Machine-learning estimates, not calculations

Formula & Space group & System & Theory & Remark & Result \\
\hline
cubic Y2O3 & Ia-3 & Na on Y's site next to interstitial O & surrogate HSE & - & association energy (positive means attraction) for $\mathrm{Na_{Y}}^{-1}$ + $\mathrm{O_{i}}^{0}$ -> ($\mathrm{Na_{Y}}$–$\mathrm{O_{i}}$)$^{-1}$ 1.01 eV \\
α-quartz SiO$_2$ & - & $\mathrm{V_{Si}}$-$\mathrm{Al_{Si}}$ pair & ML-estimated HSE & shallow levels aren't counted & charge-state transition level (-4/-3) referenced to the VBM 6.11 eV \\
monoclinic HfO$_2$ & - & $\mathrm{F_{i}}$-$\mathrm{Cd_{Hf}}$ pair & ML-predicted HSE & shallow levels aren't counted & charge-state transition level (-1/0) referenced to the VBM 0.88 eV \\
2H-WS2 & P63/mmc & Cu on W's site next to interstitial Cr & ML-HSE & - & association energy (positive means attraction) for neutral defects 3.37 eV \\
CaF2 & Fm-3m & K migration by the interstitial mechanism, fluorite-type, charge +1 & estimated HSE & - & migration barrier 1.4 eV \\
rhombohedral perovskite LaAlO$_3$ & - & $\mathrm{In_{Al}}$-$\mathrm{Ga_{O}}$ pair & ML-predicted HSE & - & association energy (positive means attraction) for $\mathrm{Ga_{O}}^{0}$ + $\mathrm{In_{Al}}^{0}$ -> ($\mathrm{Ga_{O}}$–$\mathrm{In_{Al}}$)$^{0}$ 0.3 eV \\
4H-SiC & - & $\mathrm{Al_{C}}$-$\mathrm{Ag_{C}}$ pair & ML-predicted HSE & shallow levels aren't counted & charge-state transition level (+1/+2) referenced to the VBM 0.76 eV \\
alpha-SnO & P4/nmm & $\mathrm{P_{O}}$-$\mathrm{Ga_{Sn}}$ pair & estimated HSE & - & association energy (positive means attraction) for $\mathrm{Ga_{Sn}}^{0}$ + $\mathrm{P_{O}}^{-1}$ -> ($\mathrm{Ga_{Sn}}$–$\mathrm{P_{O}}$)$^{-1}$ 0.38 eV \\
β-Si$_3$N$_4$ & - & $\mathrm{Fe_{i}}$-$\mathrm{Ba_{Si}}$ pair & ML-predicted HSE & shallow levels aren't counted & charge-state transition level (-2/-1) referenced to the VBM 4.55 eV \\
2H-MoS$_2$ & - & $\mathrm{C_{S}}$-$\mathrm{Al_{Mo}}$ pair & surrogate HSE & shallow levels aren't counted & charge-state transition level (-3/-2) under the CBM 0.18 eV \\
diamond cubic Si & Fd-3m & Mg on Si's site next to N on Si's site & ML-HSE & shallow levels aren't counted & charge-state transition level (0/+1) referenced to the VBM 0.13 eV \\
rutile TiO$_2$ & P4$_2$/mnm & $\mathrm{Sn_{Ti}}$-$\mathrm{Li_{Ti}}$ pair & ML-predicted HSE & - & association energy (positive means attraction) for neutral defects 0.03 eV \\